Predictions of a model fitted to DFT for known or invented materials (not simulated directly):

According to ML-DFT (r2SCAN), monoclinic Mg2TiTa3N6 (space group Cm, #8) has an interband contribution to ε_2 at 2 eV of 11.0.
At the ML-DFT (r2SCAN) level, monoclinic C11H14O5 (space group P21, #4) shows an atomic volume of 8.69 A^3/atom.
According to ML-DFT (r2SCAN), orthorhombic NbPdCu2 (space group Pmmn, #59) has a density of states at the Fermi level of 0.542 per eV per atom.
At the ML-B3LYP level, rhombohedral CuAu31S16 (space group R-3m, #166) shows a predicted band-gap energy (incl. SOC) of 2.23 eV.
According to ML-DFT (r2SCAN), hexagonal YRh2Ge (space group P63/mmc, #194) has an interband contribution to ε_2 at 5 eV of 7.42.
At the ML-DFT (r2SCAN) level, orthorhombic Zr2Pt3Ga5 (space group Cmc21, #36) shows a maximum plasma energy ħω_p of 4.90 eV.
According to ML-DFT (r2SCAN), monoclinic La3Zn7Pt4 (space group C2/m, #12) has a R at λ = 633 nm of 61.3 %.
According to ML-DFT (r2SCAN), YB3O6 (space group P2) has a maximum longitudinal piezoelectric stress coefficient of 0.69 C/m².
According to ML-r2SCAN with spin–orbit coupling, monoclinic Sr2UGaP3O14 (space group C2/m, #12) has a r2SCAN band gap with spin-orbit coupling of 1.89 eV.
At the ML-DFT (r2SCAN) level, hexagonal ULiAl (space group P-62m, #189) shows an elastic constant C33 of 100 GPa.
At the ML-DFT (r2SCAN) level, cubic RhPtZn2 (space group Fm-3m, #225) shows a colour parameter L* of 78.9.
According to ML-DFT (r2SCAN), monoclinic Sc2RhGeAl (space group C2/m, #12) has an interband contribution to ε_2 at 5 eV of 9.2.